Calculated results with some random noise added

compound & symmetry & case & functional & remark & result \\
\hline
diamond cubic Si & - & Sn at a site normally held by Si in the first coordination shell of substitutional Ga on the Si site & approximate HSE06 & - & E_B (neutral) 0.55 eV \\
4H-SiC & P63mc & P substituting for C and Ga at a site normally held by Si side by side & approximate HSE06 & - & binding energy (positive if they attract) (Fermi level at mid-gap) 0.68 eV \\
beta-Si3N4 & P63/m & C_N-O_N complex & approximate HSE06 & C_N–O_N(-2) has rearranged away from the named sites; the host may rearrange around C_N–O_N(-2); the host may rearrange around O_N(-1) & association energy for C_N(-1) + O_N(-1) → C_N–O_N(-2) -0.28 eV \\
C & - & interstitially diffusing Cl in the -1 charge state, diamond-cubic & approximate r2SCAN & The program warned of excitonic_instability at the lowest form or on the highest hop, so an electronic state may not be the lowest; At the highest saddle the closed shell isn't the lowest electronic state; If the spin changes on the way, to 2 unpaired electrons, the barrier in r2SCAN could be as low as 2.56 eV; If the spin changes on the way, to 2 unpaired electrons, the barrier in HSE06 could be as low as 2.89 eV & energy barrier for diffusion (excluding formation) (in all three dimensions) 2.8 eV \\
SnO2 & - & S atom at an interstitial site in charge state +2, rutile & approximate r2SCAN & - & energy barrier for diffusion (excluding formation) (along [0 0 1]) 1.77 eV \\
wurtzite AlN & P63mc & first-neighbour pair formed by one C atom in place of a host N atom and Ca substituting for Al & approximate HSE06 & - & binding energy when E_F lies at the conduction band's bottom -0.69 eV \\
wurtzite GaN & - & single F interstitial in the first coordination shell of one F atom in an interstitial position & approximate HSE06 & F_i can rearrange into a lower defect & binding energy (positive if they attract) (F_i(-1) + F_i(0) → F_i–F_i(-1)) 1.91 eV \\
Sc2O3 & Ia-3 & Ge in interstitial configuration, q = 0, bixbyite & approximate r2SCAN & - & migration barrier (in all three dimensions) 1.82 eV \\
hexagonal La2O3 & P-3m1 & single Sr atom replacing La as a nearest neighbour of one Sr atom in place of a host La atom & approximate HSE06 & the host may rearrange around Sr_La–Sr_La(0) & association energy for Sr_La(0) + Sr_La(0) → Sr_La–Sr_La(0) 1.52 eV \\
α-quartz SiO2 & P3221 & B on Si's site next to interstitial Li & approximate HSE06 & - & binding energy for all-neutral constituents 6.86 eV \\
ZrSiO4 & I41/amd & La_Zr-P_Si complex & approximate HSE06 & - & complex binding energy for total charge 0 0.53 eV \\
Ru & - & N in interstitial configuration, hcp & approximate r2SCAN & - & migration barrier (along [0 0 1]) 0.62 eV \\
alpha-Al2O3 & R-3c & Ca on the Al site next to Zn at an Al site & approximate HSE06 & - & binding energy (positive if they attract) (Ca_Al(0) + Zn_Al(0) → Ca_Al–Zn_Al(0)) 0.94 eV \\
rutile GeO2 & - & nearest-neighbor pair of Sb at a Ge site and Sb at a Ge site & approximate HSE06 & - & binding energy with pair and constituents neutral -0.49 eV \\
monoclinic HfO2 & P21/c & Sc_Hf substitutional defect with substitutional Ti on the Hf site as its nearest neighbour & approximate HSE06 & - & transition level above valence band (-2/-3) 5.61 eV \\
ZnTe & - & In_Zn–V_Zn pair with charge -1, zinc-blende & approximate r2SCAN & - & rate-limiting migration barrier (in all three dimensions) 1.39 eV \\
HfZrO4 & Pc & H interstitial beside Ta replacing a Hf atom, an ordered alloy & approximate HSE06 & - & binding energy (positive if they attract) (Ta_Hf(0) + H_i(-1) → Ta_Hf–H_i(-1)) 0.2 eV \\
β-Ga2O3 & - & F_O-Mg_Ga pair & approximate HSE06 & - & pair binding energy for a Fermi level at the host's own trapped hole's level -0.05 eV \\
zinc-blende BN & - & nearest-neighbor pair of a vacancy on the nitrogen site and carbon substituting for nitrogen & approximate HSE06 & C_N–v_N can rearrange into a lower defect; v_N can rearrange into a lower defect & defect-pair binding energy for C_N(0) + v_N(+2) → C_N–v_N(+2) 1.98 eV \\
orthorhombic Si2N2O & - & O on the N sublattice and a vacancy left by a missing Si atom side by side & approximate HSE06 & O_N–v_Si(-3) may not be converged; O_N–v_Si can rearrange into a lower defect & -2/-3 ionization level above the VBM 3.56 eV \\
TiO2 & P42/mnm & interstitial Br diffusion, rutile, charge +1 & approximate HSE06 & - & migration barrier (in all three dimensions) 0.82 eV \\
HfSiO4 & I41/amd & F_O-V_O pair, q = +1, zircon-type & approximate r2SCAN & - & migration barrier (in all three dimensions) 4.15 eV \\
YOF & R-3m & Ga migration by the interstitial mechanism, rhombohedral, charge +1 & approximate HSE06 & - & migration enthalpy (within the (0 0 1) plane) 1.53 eV \\
bulk 2H-WSe2 & - & La atom at an interstitial site in charge state +3 & approximate HSE06 & r2SCAN's barrier changed by -0.38 eV from the smaller supercell to the larger, so it may not be converged in the cell's size & rate-limiting migration barrier (within the (0 0 1) plane) 1.57 eV \\